Estimates from a network trained on simulations for known or invented materials:

When zirconium silicon titanium hafnium oxide glass (Zr0.35Si0.28Ti0.2Hf0.17O2) is calculated with ML-r2SCAN with HSE06's shift (remark: a learned potential made the glass; this method failed a lab check), the estimated Tauc gap energy ET is 4.50 eV.